* BaZnIn in Pnma: ML-r²SCAN αV/3 at 300 K 21 ppm/K